Calculated results with some random noise added

formula & system & theory & remark & binding energy evaluated at the conduction band's bottom [eV] \\
\hline
ferroelectric orthorhombic HfO2 & Mg on Hf's site next to Ti on Hf's site & approximate HSE06 & Mg_Hf–Ti_Hf(-4) may not be converged & -0.73 \\